Estimated by a model fitted to DFT

Compound; Method; Remark; Work of separation [J/m²]
Fm-3m Ni(100) on Fm-3m Rh(111); ML-predicted r2SCAN+rVV10; -; 4.64
LaNi2 (111) [Fd-3m] on a ZrCoBi (100) [F-43m] substrate; ML-predicted r2SCAN+rVV10; this method failed a lab check: work of separation; 2.13
Au (111) [Fm-3m] on a PbTiO3 (110) [Pm-3m] substrate; ML-predicted r2SCAN+rVV10; this method failed a lab check: work of separation; 0.7
Al (110) [Fm-3m] on an Ag (100) [Fm-3m] substrate; ML-predicted r2SCAN+rVV10; -; 1.78